Surrogate-model predictions

estimated r²SCAN+rVV10 gives Pm-3m VTc(110) on P42/ncm AuBr(001) (remark: this method failed a lab check: work of separation) a work of separation of 1.68 J/m².

estimated r²SCAN+rVV10 gives trigonal BaZnO2(01-12) deposited on cubic SrF2(110) a work of separation of 1.02 J/m².

estimated r²SCAN+rVV10 predicts that orthorhombic Ir2Si(001) deposited on tetragonal ZnGeP2(110) (remark: this method failed a lab check: work of separation) has a work of separation of 2.83 J/m².

estimated r²SCAN+rVV10 predicts that P63/mmc CrSb(10-10) on Pnma SrRuO3(010) has a work of separation of 2.28 J/m².

estimated r²SCAN+rVV10 gives a Bi(0001)/TiAl-terminated Ti3AlC(111) stack (remark: this method has passed no lab check, and failed one on pairs that react) a work of separation of 1.45 J/m².

estimated r²SCAN+rVV10 predicts that tetragonal ZrH2(101) deposited on orthorhombic TiGe2(010) has a work of separation of 1.92 J/m².

estimated r²SCAN+rVV10 gives hexagonal HfB2(0001) deposited on hexagonal AlN(0001)A (remark: this method failed a lab check: work of separation) a work of separation of 4.59 J/m².

estimated r²SCAN+rVV10 predicts that tetragonal NbPd3(101) deposited on tetragonal MoO2(100) has a work of separation of 2.98 J/m².